Machine-learning estimates, not calculations

compound & symmetry & system & functional & remark & result \\
\hline
monoclinic ZrO2 & - & Cl on the O site paired with Fe in place of one Zr atom & estimated HSE06 & - & binding energy for E_F pinned at the conduction band's bottom 0.93 eV \\
wurtzite AlN & - & complex of Fe at an Al site and Ga in place of one Al atom & ML-estimated HSE06 & shallow levels aren't counted & (0/-1) level measured from the valence band maximum 3.39 eV \\
InGaZnO4 & P2/m & Zr replacing a Ga atom paired with a F interstitial, an ordered alloy & surrogate HSE06 & shallow levels aren't counted & transition level above valence band (+1/0) 0.58 eV \\
cuprite Cu2O & - & Al substituting for Cu with one Hf atom in place of a host Cu atom as its nearest neighbour & ML-HSE06 & - & binding energy (positive if they attract) (Al_Cu(0) + Hf_Cu(+1) → Al_Cu–Hf_Cu(+1)) 0.28 eV \\
anatase TiO2 & - & P_Ti-V_Ti complex & surrogate HSE06 & shallow levels aren't counted & transition level above valence band (+1/-3) 1.8 eV \\
wurtzite GaN & - & Ag occupying one Ga site adjacent to substitutional As on the N site & estimated HSE06 & shallow levels aren't counted & location of ε(+1/0) above the valence band edge 0.58 eV \\
SiGe, ordered as zinc blende (the real alloy is random) & - & C_Si substitution next to palladium replacing a silicon atom & estimated HSE06 & - & binding energy (positive if they attract) (C_Si(0) + Pd_Si(-1) → C_Si–Pd_Si(-1)) 0.21 eV \\
Si2N2O & Cmc21 & nearest-neighbor pair of a missing N atom and Ge replacing a Si atom & surrogate HSE06 & - & charge-conserving binding energy for Ge_Si(0) + v_N(-1) → Ge_Si–v_N(-1) 1.59 eV \\
C & Fd-3m & vacancy of C next to interstitial N & ML-estimated HSE06 & - & Fermi-level-dependent binding energy at mid-gap 6.15 eV \\
diamond cubic Si & Fd-3m & vanadium (V, which isn't a vacancy) on Si's site next to interstitial Ni & ML-hybrid DFT (HSE06) & shallow levels aren't counted & transition level above valence band (0/-1) 1.03 eV \\
wurtzite ZnO & - & Sb on Zn's site next to interstitial Li & surrogate HSE06 & - & fixed-charge binding energy (q = +1) -0.31 eV \\
quartz-type GeO2 & - & Hf_Ge-Li_i complex & surrogate HSE06 & - & binding energy for E_F pinned at the conduction band's bottom 0.61 eV \\
bixbyite In2O3 & - & Cr_i defect with the Zn_In substitutional defect as its nearest neighbour & ML-HSE06 & - & binding energy (positive if they attract) (Fermi level at the conduction band's bottom) 1.06 eV \\
beta-Ga2O3 & C2/m & Ge_Ga substitutional defect immediately neighbouring interstitial Ni & ML-HSE06 & shallow levels aren't counted & +3/+2 thermodynamic level below the CBM 2.1 eV \\
α-quartz SiO2 & - & 1NN complex of Nb on the Si sublattice with substitutional P on the O site & ML-HSE06 & - & binding energy (positive if they attract) (Nb_Si(+1) + P_O(-1) → Nb_Si–P_O(0)) 2.57 eV \\
SiC & P63mc & -1 state of substitutional As on the Si sublattice diffusing with a Si vacancy, 4H & ML-r2SCAN & - & long-range migration barrier 3.84 eV \\